Properties predicted by machine learning (not simulated directly):

Formula & Space group & Case & Method & Remark & Result \\
\hline
Fe$_2$RuZnC & P4/mmm & - & ML-r²SCAN & - & mean linear CTE at 300 K 9.2 ppm/K \\
W(110)/Ta-terminated TaN(0001) (tungsten carbide structure) & - & - & ML-r2SCAN+rVV10 & this method failed a lab check & ideal work of separation 6.36 J/m² \\
beta-ZrMo$_2$O$_8$ & - & La$_{i}$ & an ML model of the study of a defect (r2SCAN, against HSE06's band edges, with one trapped carrier's self-interaction removed) & further charges may be stable & E$_f$(defect) at E$_F$ = (E$_V$ + E$_C$)/2 for the most favorable chemical potentials 0.68 eV \\
Nb(110)–1L-SnO interface & - & - & ML-r2SCAN+rVV10 & - & unrelaxed work of adhesion 1.57 J/m² \\
AgCa3InSe5 & P1 & Ag vacancy & ML-DD-RSH-CAM & further charges may be stable & transition level ε(0/+) measured from the VBM 0.19 eV \\
melt-quenched amorphous In$_5$Ge$_{40}$Te$_{46}$Se$_9$ (at.%) & - & - & ML-r2SCAN+rVV10 & a learned potential made the glass & E 27.3 GPa \\
face-centered cubic Pd & - & dilute Sn solute & ML-r²SCAN & - & solution energy relative to the elemental solute -2.04 eV \\
Ti$_2$Ni$_2$MnSiGa$_2$ & P-4m2 & - & ML-r²SCAN & - & estimated band gap 0.00 eV \\